amorphous Y48Si40Ca12 oxynitride with 34% N by ML-r²SCAN+rVV10 (remark: a learned potential made the glass) -> elastic modulus 111 GPa
amorphous S0.47Ge0.25Se0.2P0.08 by ML-r²SCAN+rVV10 (remark: a learned potential made the glass) -> elastic modulus 14.8 GPa
amorphous Al0.45Ta0.36Hf0.19O1.96 by ML-r²SCAN+rVV10 (remark: a learned potential made the glass) -> elastic modulus 125 GPa
amorphous zirconium magnesium oxynitride (Mg/(Zr+Mg) = 0.4, N/(N+O) = 0.49) by ML-r²SCAN+rVV10 (remark: a learned potential made the glass) -> elastic modulus 137 GPa
amorphous W0.56Al0.44 by ML-DFT-r2SCAN (remark: a learned potential made the glass; the modulus is about 15% above a fully relaxed glass's) -> elastic modulus 189 GPa
amorphous Ga0.44Te0.4Sb0.16 by ML-r²SCAN+rVV10 (remark: a learned potential made the glass) -> elastic modulus 39.5 GPa
amorphous In0.63Zn0.17Hf0.16Sn0.04O1.52 by ML-r²SCAN+rVV10 (remark: a learned potential made the glass) -> elastic modulus 112 GPa
amorphous Mg0.6Zr0.4O1.4 by ML-r²SCAN+rVV10 (remark: a learned potential made the glass) -> elastic modulus 133 GPa
amorphous Hf0.55Zr0.27Al0.13Sc0.05O1.91 by ML-r²SCAN+rVV10 (remark: a learned potential made the glass) -> elastic modulus 147 GPa
amorphous Ge94Ta6 oxide by ML-r²SCAN+rVV10 (remark: a learned potential made the glass) -> elastic modulus 46.2 GPa
amorphous Ti0.84Zr0.11Nb0.05O2.02 by ML-r²SCAN+rVV10 (remark: a learned potential made the glass) -> elastic modulus 124 GPa
amorphous silicon zirconium magnesium oxynitride (Zr/(Si+Zr+Mg) = 0.08, Mg/(Si+Zr+Mg) = 0.03, N/(N+O) = 0.32) by ML-r²SCAN+rVV10 (remark: a learned potential made the glass) -> elastic modulus 120 GPa